All results below come from a machine-learned surrogate that estimates what the named method would give; none is a calculation or measurement. Some random noise has been added.

For the 1NN complex of the Li-on-Ge substitution with the Li_i defect in SiGe (F-43m), the neutral-pair binding energy (positive when the pair is more stable than its separate neutral parts) at the ML-estimated HSE06 level of theory is 1.97 eV.
Question: For the Au_Si substitutional defect in the first coordination shell of a single Be atom replacing Si in SiGe, ordered as zinc blende (the real alloy is random), what is the pair stabilization energy (energy saved by combining two neutral defects into a neutral complex) in ML-estimated HSE06? Answer: about 0.8 eV.
Question: For the complex formed when Au at an interstitial site joins a monovacancy with three Ge substituted in its first shell in silicon, what is the interstitial detachment energy (cost of moving the added interstitial far from the cluster, all species neutral) in ML-estimated HSE06? Answer: 5.5 eV.
The neutral complex binding energy that ML-estimated HSE06 assigns to the first-neighbour pair formed by Na at an interstitial site and interstitial Ru in Ge is 1.4 eV.
We report the ML-estimated HSE06 neutral-state binding energy for the nearest-neighbour configuration of O at a site normally held by Ge and the Be-on-Ge substitution in germanium as about 1.41 eV.
Based on ML-estimated HSE06, the pair binding energy (energy of the isolated neutral defects minus that of the neutral pair) for SiGe containing B substituting for Ge and Bi on the Si sublattice as nearest neighbours is estimated at about 1.4 eV.
This section concerns Ta at an interstitial site as a nearest neighbour of F occupying one Ge site in SiGe, whose binding energy (cost of moving the two defects far apart, all species neutral) in ML-estimated HSE06 is 2.7 eV.
The ML-estimated HSE06 result for the cluster binding energy (isolated neutral vacancy and dopants minus the neutral cluster) of a single C3SiV defect in Ge (Fd-3m) is 0.5 eV.
With exchange and correlation described by ML-estimated HSE06, the pair binding strength (energy by which the neutral pair lies below its separate neutral constituents) for Ba occupying one Ge site immediately neighbouring an interstitial Ti atom in Ge (Fd-3m) is 2.4 eV.
Property: pairwise binding energy; system: one Ta atom in place of a host Ge atom and F occupying one Si site in adjacent positions in the SiGe lattice (remark: all defects neutral); ML-estimated HSE06 value: 2.6 eV.
The ML-estimated HSE06 prediction for the defect-defect binding energy of a defect pair in SiGe with one Ag atom in place of a host Ge atom next to the Au interstitial (remark: all defects neutral) is 2.18 eV.
Evaluating the attachment energy (one extra neutral interstitial joining a neutral cluster, positive if bound) for a dopant-vacancy complex of composition Be3V in germanium after capturing a single Ti interstitial with ML-estimated HSE06 gives 2.5 eV.
Our ML-estimated HSE06 estimate of the pair binding strength (energy by which the neutral pair lies below its separate neutral constituents) for a complex of interstitial C and an interstitial Fe atom at nearest-neighbour separation in SiGe (F-43m) is 2.0 eV.
